Estimated by a model fitted to DFT

Formula, Theory, Work of separation [J/m²]
tetragonal copper aluminum diselenide (110)/orthorhombic calcium stannate (001), ML-predicted r2SCAN+rVV10, 1.6
Fm-3m Na2Te(110) on Pnnm FeAs2(010), ML-predicted r2SCAN+rVV10, 0.5